Au5Cu4Ir (space group #123) | ML-r²SCAN | T_lum (film thickness 10 nm): 30.1 %
RhS4Y5 (space group #139) | ML-r²SCAN | T_lum (film thickness 10 nm): 60.4 %
Pd2GeSb (space group Pmmn) | ML-r²SCAN | T_lum (film thickness 10 nm): 28.4 %
B4OsTm (space group #55) | ML-r²SCAN | T_lum (film thickness 10 nm): 33.9 %
Al4ScTi5 (space group #123) | ML-r²SCAN | T_lum (film thickness 10 nm): 23.6 %
Au10Cu2Mn7W (space group #8) | ML-r²SCAN | T_lum (film thickness 10 nm): 23.3 %
AlMg2Pd2 (space group #12) | ML-r²SCAN+rVV10 | T_lum (film thickness 10 nm): 38.3 %
Hf3SiAl3 (space group C2/m) | ML-r²SCAN | T_lum (film thickness 10 nm): 23.9 %
TmFe6Si6 (space group P6/mmm) | ML-r²SCAN | T_lum (film thickness 10 nm): 24.5 %
CoGa2In8 (space group #71) | ML-r²SCAN | T_lum (film thickness 10 nm): 11.4 %
Zn3Pt (space group P-6m2) | ML-r²SCAN | T_lum (film thickness 10 nm): 32.7 %
Fe3Re6OsRuPt3 (space group P-6m2) | ML-r²SCAN | T_lum (film thickness 10 nm): 11.5 %
Ir2RhSc8 (space group #71) | ML-r²SCAN | T_lum (film thickness 10 nm): 31.5 %
Hf2NSb (space group #194) | ML-r²SCAN | T_lum (film thickness 10 nm): 24.5 %
Al3CoPd9Pt15Y6 (space group #107) | ML-r²SCAN | T_lum (film thickness 10 nm): 20.6 %
Ac2CoPt6 (space group #225) | ML-r²SCAN | T_lum (film thickness 10 nm): 21.2 %